These calculated values have been blurred a little, so none is exact.

The approximate r2SCAN+rVV10 work of separation for P213 FeSi(110) on Cmc21 Rb2S3(100) is 1.37 J/m².
Entry for TaO2(100) deposited on SrMg2Bi2(0001) (remark: this method failed a lab check: work of separation): approximate r2SCAN+rVV10 work of separation = 1.17 J/m².
For the work of separation of Be(10-10) deposited on CaIr2P2(10-10) (remark: this method failed a lab check: work of separation), approximate r2SCAN+rVV10 yields 2.37 J/m².
Result for SrTiN2(001) deposited on cubic CdSe(100), approximate r2SCAN+rVV10 level, work of separation: about 0.60 J/m².
For Y2SiO5(001) with an Au(001) overlayer (remark: this method failed a lab check: a work of adhesion's change between two substrates), the approximate r2SCAN+rVV10 work of separation is about 0.88 J/m².
According to approximate r2SCAN+rVV10, the work of separation for CdTe(110) deposited on Bi2In4S9(001) equals about 0.1 J/m².
